These calculated values have been blurred a little, so none is exact

{"compound": "monoclinic ZrO2", "system": "N–La complex (N_O–La_Zr)", "method": "approximate HSE06", "remark": "the host may rearrange around La_Zr–N_O(+5); La_Zr–N_O(+5) may not be converged", "binding energy for La_Zr⁰ + N_O⁵⁺ → (La_Zr-N_O)⁵⁺ (positive = bound) [eV]": 1.38}
{"compound": "hexagonal BN", "system": "vacancy–N complex (V_B–N_B)", "method": "approximate HSE06", "remark": "v_B can rearrange into a lower defect", "binding energy for N_B⁺ + V_B⁰ → (N_B-V_B)⁺ (positive = bound) [eV]": 2.61}
{"compound": "zinc-blende GaAs", "space_group": "F-43m", "system": "Be on Ga's site next to a vacancy of As", "method": "approximate HSE06", "remark": "v_As can rearrange into a lower defect", "binding energy for Be_Ga⁻ + V_As⁺ → (Be_Ga-V_As)⁰ (positive = bound) [eV]": 0.29}
{"compound": "monoclinic HfO2", "system": "O–W complex (O_i–W_Hf)", "method": "approximate HSE06", "remark": "the host may rearrange around W_Hf–O_i(-3)", "binding energy for W_Hf⁻ + O_i²⁻ → (W_Hf-O_i)³⁻ (positive = bound) [eV]": -0.13}
{"compound": "sapphire (Al2O3)", "system": "Ge–C complex (Ge_Al–C_Al)", "method": "approximate HSE06", "binding energy for C_Al⁺ + Ge_Al⁺ → (C_Al-Ge_Al)²⁺ (positive = bound) [eV]": 0.7}
{"compound": "GaN", "system": "S–Ge complex (S_N–Ge_Ga)", "method": "approximate HSE06", "binding energy for EF at midgap (positive = bound) [eV]": -0.51}
{"compound": "AlN", "system": "S–C complex (S_N–C_N)", "method": "approximate HSE06", "binding energy for C_N⁰ + S_N⁺ → (C_N-S_N)⁺ (positive = bound) [eV]": 0.57}
{"compound": "Si", "system": "C–Au complex (C_i–Au_Si)", "method": "approximate HSE06", "remark": "Au_Si–C_i can rearrange into a lower defect", "binding energy for neutral defects (positive = bound) [eV]": 1.25}
{"compound": "HfZrO4", "space_group": "Pc", "system": "Al on Zr's site next to interstitial H, an ordered alloy", "method": "approximate HSE06", "binding energy for Al_Zr⁻ + H_i⁻ → (Al_Zr-H_i)²⁻ (positive = bound) [eV]": -0.32}
{"compound": "α-quartz SiO2", "space_group": "P3221, trigonal", "system": "S–Ga complex (S_O–Ga_Si)", "method": "approximate HSE06", "binding energy for Ga_Si⁰ + S_O⁺ → (Ga_Si-S_O)⁺ (positive = bound) [eV]": 2.29}